Machine-learning estimates, not calculations

We ran ML-predicted HSE06 on a complex of Sn replacing a Zn atom and a Cr atom at an interstitial site in wurtzite ZnO in P63mc and found that its binding energy (positive if they attract) (Sn_Zn(+2) + Cr_i(+2) → Sn_Zn–Cr_i(+4)) is -1.71 eV.
We ran estimated HSE06 on the nearest-neighbour configuration of the O interstitial and interstitial F in bixbyite In2O3 and found that its binding energy of the pair in charge state +1 is 0.77 eV.
When the complex formed by Hf incorporated on the Si sublattice and an interstitial vanadium atom in α-quartz SiO2 is calculated with ML-predicted HSE06, the E_bind for neutral defects (energy released on pairing) is 0.62 eV.
When Cr on Si's site next to interstitial Na in zinc-blende SiGe (an ordered alloy) is calculated with ML-predicted HSE06, the binding energy when E_F lies at mid-gap is 0.29 eV.
When a complex of As substituting for Hf and substitutional Sc on the Hf sublattice in monoclinic HfO2 is calculated with ML-predicted HSE06, the binding energy (positive if they attract) (between neutral defects) is 3.31 eV.
When Nb on the Zn sublattice and an empty Se lattice site on neighbouring sites in zinc-blende ZnSe is calculated with ML-estimated HSE06, the neutral binding energy is 0.78 eV.
When sulfur at a nitrogen site paired with silicon replacing a nitrogen atom in β-Si3N4 is calculated with surrogate HSE06, the binding energy of the pair in charge state 0 is 0.87 eV.
When the Ag_Al-V_Al complex in theta-Al2O3 is calculated with ML-HSE06, the reaction energy gain for Ag_Al(-1) + v_Al(-1) → Ag_Al–v_Al(-2) is 0.44 eV.
We ran estimated HSE06 on the Li_Ga-N_i pair in hexagonal GaN and found that its fixed-charge binding energy for Li_Ga(0) + N_i(+2) → Li_Ga–N_i(+2) is 3.71 eV.
We ran ML-estimated HSE06 on the Ge_Si-Sn_Si complex in 4H-SiC and found that its binding energy for Ge_Si(0) + Sn_Si(0) → Ge_Si–Sn_Si(0) is -0.08 eV.
We ran ML-HSE06 on W at an In site beside substitutional Ge on the In sublattice in InGaZnO4 in P2/m (an ordered alloy) and found that its defect-pair binding energy for Ge_In(+1) + W_In(+3) → Ge_In–W_In(+4) is -0.68 eV.
When a complex of a single C atom replacing S and Zr at a site normally held by Mo at nearest-neighbour separation in bulk 2H-MoS2 is calculated with ML-estimated HSE06, the neutral complex dissociation energy is 0.77 eV.